# Output of a DFT surrogate for materials that may not exist

crystal & symmetry & theory & plasma energy [eV] \\
\hline
MgTi$_6$N$_3$ & P2$_1$/m & ML-r²SCAN & 1.95 \\
La$_2$Pt$_2$SiP & P$\bar{6}$m2 & ML-r²SCAN & 3.47 \\
Sc$_{11}$Ga$_4$Al$_9$ & Cmmm & ML-r²SCAN & 2.50 \\
Ca$_2$Pd$_4$CuHf$_3$ & P$\bar{4}$m2 & ML-r²SCAN & 3.21 \\
NdMo$_6$S$_8$ & R$\bar{3}$ & ML-r²SCAN & 1.46 \\
Ni$_4$InSn$_3$ & Pmmn & ML-r²SCAN & 5.20 \\
Ni$_{30}$SnPt$_{17}$ & Im$\bar{3}$ & ML-r²SCAN & 3.98 \\
ZrTiCuGa & F-43m & ML-r²SCAN & 2.29 \\
ScTlP & P2$_1$/m & ML-r²SCAN & 3.46 \\
Sr$_2$Mg$_2$Ta$_3$In$_5$Ag$_6$ & P2$_1$/c & ML-r²SCAN & 2.48 \\
Hf$_3$Fe$_2$Ir$_7$ & P$\bar{3}$m1 & ML-r²SCAN & 2.43 \\
Na4MgIn3Cu4Si4 & P-1 & ML-r²SCAN & 3.82 \\
YbFe4Co8 & Pm & ML-r²SCAN & 4.10 \\
Au$_6$InGa$_2$ & C2/c & ML-r²SCAN & 5.46 \\
Y$_2$MnIr$_4$Ge$_3$ & P$\bar{4}$m2 & ML-r²SCAN & 2.20 \\
BaTi$_2$Ag$_{14}$Sb$_2$As$_2$ & Pmmn & ML-r²SCAN & 2.54 \\
BaCa3Zr8Pt8 & R3m & ML-r²SCAN & 2.22 \\
Hf$_4$Cu$_3$Sn & Pmm2 & ML-r²SCAN & 3.25 \\
Y$_3$Cd$_2$Ir$_2$PtZn & Amm2 & ML-r²SCAN & 3.44 \\
Ac12ScP4PbSe3O3 & P1 & ML-r²SCAN & 1.84 \\
Y3ScW2N8 & I4/mmm & ML-r²SCAN & 1.65 \\
Pr$_2$AsPdC & P4/mmm & ML-r²SCAN & 3.86 \\
Pt2ZrCo & P-6m2 & ML-r²SCAN & 3.17 \\
TaFe6Rh & P4/mmm & ML-r²SCAN & 4.08 \\